Estimates, from a fitted model

Columns: ML-estimated band gap [electronvolts]; ML-estimated Debye temperature [kelvin]; ML-estimated dielectric constant; ML-estimated high-frequency dielectric constant; ML-estimated compression modulus [GPa]
BaTi0.6Ge0.4B2O6: 3.56 451 12.5 3.39 84
Cd0.8Mg0.2Se: 2.16 188 8.9 5.7 52
InEu2Se4Cl (C2/m): 1.50 196 14.8 7.4 47.4
K0.9Cs0.1I: 5.83 124 4.98 2.65 11.9
Zn0.25Mg0.75S: 4.49 363 7.2 4.10 64
EuLuCuTe3: 1.23 173 15.3 9.3 38.5
NdV1.98BiTi0.02O8 (I41/amd): 2.62 336 22.2 4.62 107
Mg0.15V0.0009Se1.8491: 1.68 161 12.6 8.3 16.8
K3Sm3WSe8: 1.35 176 12.3 5.8 29.4
PrSO: 2.44 345 14.7 5.5 98
AlV(WO4)2: 1.03 538 19.9 6.0 188
Cu2Zn0.88Mg0.12GeS4: 2.17 345 9.4 6.7 83
Tl2S4GeSe: 1.91 167 20.4 6.9 22.8
Cs2AgBiBr4.5I1.5: 2.17 130 12.7 4.96 21.8
NaBi(PS3)2: 2.00 218 17.9 6.5 26.3
InSb(GeSe3)2: 1.42 192 23.7 10.2 34.0